ZrSiSe/monolayer ZrNCl junction
functional: ML-r2SCAN+rVV10 with HSE06 band edges
remark: this method failed a lab check
φ_Bn: 0.37 eV

Ag(110)/monolayer antimonene junction
functional: ML-r2SCAN+rVV10 with HSE06 band edges
remark: this method failed a lab check
φ_Bn: 0.60 eV

Rh(111)/monolayer MoTe₂ junction
functional: ML-r2SCAN+rVV10 with HSE06 band edges
remark: this method failed a lab check
φ_Bn: 0.81 eV

Sb(011̄2)/monolayer MoS₂ junction
functional: ML-r2SCAN+rVV10 with HSE06 band edges
remark: this method failed a lab check
φ_Bn: 0.33 eV

Zr(0001)/monolayer GaTe junction
functional: ML-r2SCAN+rVV10 with HSE06 band edges
remark: this method failed a lab check
φ_Bn: 0.78 eV

monolayer Sb2Te3 on As(01-12)
functional: ML-r2SCAN+rVV10 with HSE06 band edges
remark: this method failed a lab check
φ_Bn: -0.04 eV

As(0001)/monolayer h-BN junction
functional: ML-r2SCAN+rVV10 with HSE06 band edges
remark: this method failed a lab check
φ_Bn: 3.28 eV

ZrSiS/monolayer MoS₂ junction
functional: ML-r2SCAN+rVV10 with HSE06 band edges
remark: this method failed a lab check
φ_Bn: 0.74 eV

Pd(110)/monolayer BiOCl junction
functional: ML-r2SCAN+rVV10 with HSE06 band edges
remark: this method failed a lab check
φ_Bn: 0.01 eV

Al(110)/monolayer MoSi₂N₄ junction
functional: ML-r2SCAN+rVV10 with HSE06 band edges
remark: this method failed a lab check
φ_Bn: 0.23 eV

RhTe₂/monolayer BiOI junction
functional: ML-r2SCAN+rVV10 with HSE06 band edges
remark: this method failed a lab check
φ_Bn: 0.19 eV

VS₂/monolayer MoSSe (Se side down) junction
functional: ML-r2SCAN+rVV10 with HSE06 band edges
remark: this method failed a lab check
φ_Bn: 1.66 eV

TaSe₂/monolayer PdSe₂ junction
functional: ML-r2SCAN+rVV10 with HSE06 band edges
remark: this method failed a lab check
φ_Bn: 1.67 eV

Ti₃C₂Cl₂/monolayer MoSSe (Se side down) junction
functional: ML-r2SCAN+rVV10 with HSE06 band edges
remark: this method failed a lab check
φ_Bn: 1.00 eV

V(110)/monolayer SnSe junction
functional: ML-r2SCAN+rVV10 with HSE06 band edges
remark: this method failed a lab check
φ_Bn: 0.74 eV

Ag(100)/monolayer PbI₂ junction
functional: ML-r2SCAN+rVV10 with HSE06 band edges
remark: this method failed a lab check
φ_Bn: -0.25 eV

As(011̄2)/monolayer TiS₃ junction
functional: ML-r2SCAN+rVV10 with HSE06 band edges
remark: this method failed a lab check
φ_Bn: 0.28 eV

Co(101̄0)/monolayer MoS₂ junction
functional: ML-r2SCAN+rVV10 with HSE06 band edges
remark: this method failed a lab check
φ_Bn: 0.68 eV

VTe₂/monolayer WSSe (Se side down) junction
functional: ML-r2SCAN+rVV10 with HSE06 band edges
remark: this method failed a lab check
φ_Bn: 1.49 eV

PtTe/monolayer PdSe₂ junction
functional: ML-r2SCAN+rVV10 with HSE06 band edges
remark: this method failed a lab check
φ_Bn: 1.10 eV

TiSe₂/monolayer MoSSe (S side down) junction
functional: ML-r2SCAN+rVV10 with HSE06 band edges
remark: this method failed a lab check
φ_Bn: 1.03 eV

monolayer PbI2 on TiC(100)
functional: ML-r2SCAN+rVV10 with HSE06 band edges
remark: this method failed a lab check
φ_Bn: 0.29 eV

monolayer GeS on ZrSiSe
functional: ML-r2SCAN+rVV10 with HSE06 band edges
remark: this method failed a lab check
φ_Bn: 1.69 eV

Sb(011̄2)/monolayer PtTe₂ junction
functional: ML-r2SCAN+rVV10 with HSE06 band edges
remark: this method failed a lab check
φ_Bn: 0.56 eV